Task: estimate the ML-r2SCAN result for the MgCaGe(112̄2) surface (P6̄m2).
Answer: electron work function 3.3 eV

Q: What does ML-r2SCAN with HSE06 band edges give for a Liᵢ center in LiK₃Si₄ (P2₁/c) (optimal growth conditions for forming the defect) (remark: further charges may be stable)?
A: The ΔH_f (E_F = E_VBM + E_g/2) is 0.6 eV.

Q: What does ML-r2SCAN+rVV10 give for hexagonal YCo₅ (0001) on top of cubic TaIr₃ (111) (remark: this method failed a lab check)?
A: The work of separation per unit area is 5.2 J m-2.

Q: What does an ML model of a dielectric-dependent hybrid + SOC give for the LaₓY₁₋ₓScO₃ (x = 0.5)/SrTiO₃ interface on LaAl₀.₅Ga₀.₅O₃(001) (remark: this method failed a lab check)?
A: The electron barrier from La₀.₅Y₀.₅ScO₃ into SrTiO₃ is -2.7 eV.

Q: What does ML-r2SCAN with HSE06 band edges give for a Li_Fe center in Nb₂Fe₄O₉ (P2₁/c) (optimal growth conditions for forming the defect) (remark: further charges may be stable)?
A: The ΔH_f (E_F = E_VBM + E_g/2) is 0.3 eV.

Task: estimate the ML-r2SCAN result for Zn₇Al₄Mg₂₁Y₂La₆ (P4).
Answer: B_0 49 GPa

Q: What does ML-r2SCAN give for LiK₂F₄ (P2₁/c) (remark: without LO-TO splitting)?
A: The highest optical phonon frequency at Γ is 538 1/cm.

Q: What does ML-r2SCAN+rVV10 with HSE06 band edges give for Au on Te's site in Ba5SnTe6 (C2/m) (remark: further charges may be stable)?
A: The (0/-1) level relative to the valence band maximum is 1.1 eV.

Task: estimate the ML-HSE06 result for UPdBa₂O₆ (C2/m).
Answer: electronic contribution to the dielectric constant 4.8

Q: What does ML-r2SCAN give for GdSi/ZnO (0001̄)?
A: The interfacial energy σ is -4.2 J m-2.

Q: What does ML-HSE06 on a learned potential's paths give for Hg migration by the vacancy mechanism in Hg4Te3Se (P-43m) (charge: 2, path: the easiest)?
A: The barrier height for migration is 0.9 eV.

Task: estimate the ML-RPBE result for the (001) surface of Cu2MgSnSe4 (I-42m).
Answer: E_ads(H) from RPBE 1.1 eV

Task: estimate the ML-r2SCAN result for the Sr_Ni–Ni_Sr double antisite in Cu₂Ni₄Sr₃P₆ (Immm) (charge: 0).
Answer: antisite pair formation energy (nearby sites) 3.9 eV

Q: What does ML-r2SCAN give for a neutral Va_Se center in SrTeSe₂ (Aea2) (Se-rich chemical potentials)?
A: The E_f is 0.9 eV.

Task: estimate the ML-r2SCAN result for MgAl4SiAs6 (I-42d).
Answer: B_0 72 GPa

Q: What does ML-r2SCAN with HSE06 band edges give for a N_O center in MgSr₂TeO₆ (C2/m) (remark: further charges may be stable)?
A: The (0/-1) level relative to the valence band maximum is 2.3 eV.